Approximate values from a learned model for materials that may not exist (not simulated directly):

orthorhombic ZnCu$_5$Mn$_2$ (space group Pbam) by ML-DFT-r2SCAN → interband contribution to ε$_2$ at 0.75 eV 39.9